Surrogate-model predictions

[ML-HSE06] argutite (GeO2), C–Cl complex (C_O–Cl_i) (remark: shallow levels aren't counted): transition level above valence band (+3/+1) = 1.59 eV
[ML-estimated HSE06] hexagonal La2O3, Hf–Ni complex (Hf_La–Ni_i) (remark: shallow levels aren't counted): transition level above valence band (-1/-2) = 5.08 eV
[estimated HSE06] HfO2 (Pca21), P on Hf's site next to interstitial K (remark: shallow levels aren't counted): transition level above valence band (+2/0) = 4.04 eV
[estimated HSE06] ordered Hf0.5Zr0.5O2 (#7), Be–W complex (Be_Hf–W_Zr), an ordered alloy (remark: shallow levels aren't counted): transition level above valence band (+3/+2) = 0.6 eV
[estimated HSE06] tetragonal SrTiO3, P–vacancy complex (P_O–V_Sr) (remark: shallow levels aren't counted): transition level above valence band (+3/+1) = 2.02 eV
[ML-predicted HSE06] 2H-WSe2, La–Mn complex (La_W–Mn_W) (remark: shallow levels aren't counted): transition level above valence band (0/-1) = 0.68 eV
[ML-predicted HSE06] InGaZnO4 (P2/m), Be on Ga's site next to a vacancy of Zn, an ordered alloy (remark: shallow levels aren't counted): transition level above valence band (-2/-3) = 1.81 eV
[ML-predicted HSE06] Mg1 O1 (#225), Sb–vacancy complex (Sb_Mg–V_Mg) (remark: shallow levels aren't counted): transition level above valence band (+1/0) = 3.7 eV
[estimated HSE06] theta-Al2O3, aluminum divacancy (V_Al–V_Al) (remark: shallow levels aren't counted): transition level above valence band (-4/-5) = 3.12 eV
[estimated HSE06] alpha-quartz SiO2 (P3221), As on Si's site next to interstitial Li (remark: shallow levels aren't counted): transition level above valence band (+1/0) = 2.85 eV
[ML-predicted HSE06] anatase TiO2 (I41/amd), Sc on Ti's site next to interstitial H (remark: shallow levels aren't counted): transition level above valence band (+1/0) = 0.75 eV
[ML-HSE06] zinc-blende SiGe (F-43m), Sn on Si's site next to a vacancy of Si, an ordered alloy (remark: shallow levels aren't counted): transition level above valence band (-1/-2) = 0.78 eV